Formula  Functional  Interfacial energy γ [J m-2]
C49-TiSi2 on AlN(0001)  ML-r²SCAN  2.0
MoNi₃–GaP(110) interface  ML-r²SCAN  0.7
PtSn2 on AlSb(110)  ML-r²SCAN  0.5
NbB₂–CdZnTe₂(110) interface  ML-r²SCAN  1.3
C49-TiSi2 on InAlP2(110)  ML-r²SCAN  0.9
IrSn–Si(100) interface  ML-r²SCAN  0.0
Hf₂Pd–AlGaSb₂(001) interface  ML-r²SCAN  0.4
PdSn₃–GaAs(100) interface  ML-r²SCAN  0.7
Re₂P–AlGaSb₂(001) interface  ML-r²SCAN  1.3
PdAs₂–ZnO(0001) interface  ML-r²SCAN  1.5
Nb3Ga on SiGe(110)  ML-r²SCAN  0.4
LaZn4 on InGaAs2(001)  ML-r²SCAN  -0.4
Hf₂Cu–GaP(100) interface  ML-r²SCAN  -0.4
Co₂Si–Si(110) interface, with interfacial Hf  ML-r²SCAN  0.2
La₂Sn₅–AlSb(001) interface  ML-r²SCAN  0.0
ZrRu2 on diamond(001)  ML-r²SCAN  3.5
ScB₂–O-terminated diamond(111) interface  ML-r²SCAN  -6.2
InP3 on Ga2AsP(110)  ML-r²SCAN  0.8
Er–AlN(0001) interface  ML-r²SCAN  0.0
Sc₅Si₃–α-Ga₂O₃(0001) interface  ML-r²SCAN  -4.9
TiRh₃–AlSb(001) interface  ML-r²SCAN  0.0
V₃B₂–SiGe(110) interface  ML-r²SCAN  1.3
TiRu on CdTe(110)  ML-r²SCAN  1.2
Zr₅Ge₃–AlAs(001) interface  ML-r²SCAN  0.5